Values estimated by a neural network for known or invented materials (not first-principles results)

Calculations on a V_{O} center in Ba6ZnRu2O12 (C2/m, no. 12) with ML-r2SCAN with HSE06 band edges (remark: further charges may be stable) yield a (1+/0) level relative to the valence band maximum of 2.0 eV.
With ML-r2SCAN+rVV10 with HSE06 band edges, we obtain for Pd (111) on MgTiO3 (10−14) an Ec − EF at the interface of 1.7 eV.
Calculations on K3Au4Te4 (Pm, no. 6) with ML-r2SCAN yield an estimated band-gap energy of 0.0 eV.
With ML-r2SCAN, we obtain for Sc2Ni3Si4 (Cmm2, no. 35) a modulus of elasticity in shear of 79 GPa.
With ML-r2SCAN, we obtain for NaSc21Cu3S31 (P4mm, no. 99) a modulus of elasticity in shear of 42 GPa.
Calculations on Fe2W3O12 (R-3c) with ML-r2SCAN+U yield an estimated band-gap energy of 3.1 eV.
Calculations on Au on Bi's site in La3Bi5O8I4Cl4 (Pmm2) with an ML model of the study of a defect (r2SCAN+rVV10, against HSE06's band edges, with one trapped carrier's self-interaction removed) (remark: further charges may be stable) yield an E_form (mid-gap Fermi level, growth conditions favoring the defect) of 1.6 eV.
Calculations on the (110) surface of Lu3MoN (Pm-3m) with ML-r2SCAN yield a work function Φ of 2.9 eV.
Calculations on the LiAl4O5(OH)3 (101) surface (I4_1md, no. 109) (from the bulk band edges) with ML-r2SCAN yield a valence band maximum below the vacuum level of 6.8 eV.
With ML-r2SCAN with HSE06's shift, we obtain for amorphous Ag19Te69S12 (remark: a learned potential made the glass; this method failed a lab check) an estimated Tauc band gap of 0.4 eV.
Calculations on Cu5Pt4O9 (I-42m, no. 121) with ML-HSE06 yield an estimated band-gap energy of 2.0 eV.
Calculations on BaMg2As2 (0001) covered by WN (0001), lattice match 2 with ML-r2SCAN+rVV10 with HSE06 band edges (remark: this method failed a lab check) yield an Ec − EF at the interface of 0.2 eV.